According to ML-r2SCAN with hybrid band edges, the interface between Zr0.6Hf0.4O2 and 1L MoSe2 (remark: a learned potential made the glass; this method failed a lab check) has an electron barrier of 1.58 eV. According to ML-r2SCAN, Mn4InPd6Pt5 (space group #123) has an estimated band gap of 0.00 eV.